Estimates, from a fitted model

Columns: ML-estimated low-frequency dielectric constant; ML-estimated θ_D [kelvin]; ML-estimated formation energy [eV/atom]; ML-estimated bandgap [eV]
Fe2MoO6, 29.0, 517, -1.78, 1.72
Ca2FeO7Si2, 10.6, 489, -3.05, 3.85
Be0.98Zn0.02O, 7.3, 1170, -3.13, 9.85
HfSb2Se2, 28.3, 192, -0.81, 0.36
Ca3Ge3La2O12, 13.4, 437, -2.98, 4.94
Al0.93B0.07N, 9.6, 949, -1.59, 5.90
LiFe0.1Mn1.9O4, 13.2, 492, -2.06, 1.20
MnS4Ta, 21.0, 248, -1.04, 1.14